Properties predicted by machine learning for materials that may not exist (not simulated directly)

Q: What does ML-r²SCAN give for LuCo$_{2}$ intermetallic (No. 74)?
A: The worst-axis ρ$_{0λ}$ is 19.2 ×10⁻¹⁶ Ω m².

Q: What does ML-r²SCAN give for rhodium copper silicide (Rh$_{2}$CuSi) (No. 51)?
A: The free-carrier plasma energy without interband screening is 4.99 eV.

Task: estimate the ML-r²SCAN result for gold mercury indium sulfide (AuHg$_{2}$InS$_{4}$) (No. 31).
Answer: ZPE 29.0 meV per atom

Q: What does ML-r²SCAN+rVV10 give for CuScBa$_{2}$Sb$_{2}$Se$_{8}$ (No. 14)?
A: The predicted volume deformation potential of the minimum direct band gap is 0.43 eV.

Q: What does ML-HSE give for strontium zinc nickel oxide (Sr$_{3}$Zn$_{2}$Ni$_{3}$O$_{8}$) (No. 2)?
A: The predicted SOC-corrected band gap is 3.21 eV.

Task: estimate the ML-r²SCAN result for BiCu$_{5}$In$_{5}$ZnP (No. 115).
Answer: magnetic ordering temperature in the mean-field approximation 72 K

Q: What does ML-r²SCAN give for Nb$_{2}$PtAl$_{3}$ intermetallic (No. 194)?
A: The SOC-corrected cohesive energy is 5.53 eV/atom.

Q: What does ML-r²SCAN+SOC give for Si$_{4}$H$_{14}$Ta$_{2}$O$_{6}$P$_{2}$Zn$_{2}$ (No. 14)?
A: The valence-band spin-splitting energy is 0.00 meV.

Task: estimate the ML-r²SCAN result for YMg4Si2 (R-3).
Answer: real relative permittivity (n² − k²) at 633 nm 2.2

Task: estimate the ML-r²SCAN shifted to the HSE06 gap+SOC result for TiGe$_{4}$Bi$_{2}$Te$_{6}$Se$_{2}$ (No. 19).
Answer: predicted absorption threshold measured from the band-gap energy 0.115 eV

Q: What does ML-r²SCAN give for ZrGe$_{2}$Pd$_{6}$Rh$_{7}$ (No. 139)?
A: The optical absorption per unit volume of a small spherical particle in water between 700 and 1350 nm is 3.43 μm²/μm³.

Task: estimate the ML-r²SCAN result for Pt$_{3}$AgCu$_{2}$ intermetallic (No. 164).
Answer: smallest eigenvalue of the unscreened plasma frequency tensor 5.22 eV

Q: What does ML-r²SCAN+rVV10 give for Sr$_{4}$Te$_{3}$PbSe$_{4}$ (No. 7)?
A: The maximum longitudinal phonon frequency at the Gamma point is 193 1/cm.

Task: estimate the ML-r²SCAN result for Tc$_{2}$V$_{4}$Si$_{3}$C$_{3}$ (No. 15).
Answer: N(E$_{F}$) with SOC 0.600 per eV per atom

Q: What does ML-r²SCAN give for MnLaSbO (No. 129)?
A: The spacing between the uppermost valence band and the next one of like spin is 0.001 eV.

Q: What does ML-r²SCAN give for Rh$_{7}$Yb$_{4}$Po$_{6}$ (No. 229)?
A: The interband contribution to ε$_{2}$ at 1.25 eV is 24.8.

Task: estimate the ML-r²SCAN result for Ce3AuTl2 (P4/mmm).
Answer: total magnetic moment per atom 0.011 Bohr magnetons per atom

Q: What does ML-r²SCAN give for Mg$_{3}$Hf$_{3}$Rb$_{6}$Se$_{4}$S$_{8}$ (No. 13) (at 300 K)?
A: The lattice part of the thermal conductivity along c is 0.87 W/mK.

Task: estimate the ML-r²SCAN+U result for copper nickel molybdenum oxide (Cu$_{2}$Ni$_{2}$Mo$_{3}$O$_{12}$) (No. 2).
Answer: maximum local moment m$_{max}$ 1.67 μ_B

Q: What does ML-r²SCAN give for magnesium hafnium nitride (MgHfN$_{2}$) (No. 33)?
A: The total IR intensity is 4461 km/mol.

Q: What does ML-r²SCAN+rVV10 give for C$_{4}$H$_{6}$BrInN$_{2}$ (No. 4)?
A: The K is 11 GPa.

Task: estimate the ML-r²SCAN result for SrSeNi$_{2}$ (No. 123).
Answer: interband contribution to ε$_{2}$ at 5 eV 4.94

Q: What does ML-r²SCAN give for NiRhZnIn intermetallic (No. 216)?
A: The negative of the ratio of the real to the imaginary part of the permittivity at 633 nm is 0.26.

Task: estimate the ML-r²SCAN result for vanadium ruthenium copper germanide (V$_{3}$Ru$_{5}$CuGe) (No. 160).
Answer: N(E$_{F}$) with SOC 0.265 per eV per atom

Task: estimate the ML-r²SCAN+U result for NaCaMgAlZr4O12 (C2).
Answer: electron density-of-states effective mass 2.31 m_e

Q: What does ML-r²SCAN give for Al2Sb3Te (Pm)?
A: The worst-axis ρ$_{0λ}$ is 215 ×10⁻¹⁶ Ω m².

Task: estimate the ML-r²SCAN result for SrYScO4 (P63).
Answer: electronic polarizability α$_{e}$ 11.8 Å³ per formula unit

Q: What does ML-r²SCAN give for BaMg2GeO5 (Pmmn)?
A: The E$_{g}$ (r2SCAN, no SOC) is 4.16 eV.

Task: estimate the ML-r²SCAN+rVV10 result for calcium strontium arsenide (Ca$_{2}$Sr$_{3}$As$_{4}$) (No. 14).
Answer: gap to the next-higher conduction band 0.00 eV

Q: What does ML-r²SCAN with HSE06's shift give for amorphous B42Pd39Si19 oxide (remark: a learned potential made the glass; this method failed a lab check)?
A: The refractive index n at λ = 633 nm is 1.805.

Q: What does ML-r²SCAN give for In12Si8Ir9Ru6Rh5 (C2/m)?
A: The transverse elastic wave velocity v$_{t}$ is 2.55 km/s.

Task: estimate the ML-r²SCAN result for SrAg4Zn2 (I4/mmm).
Answer: interband contribution to ε$_{2}$ at 2 eV 14.7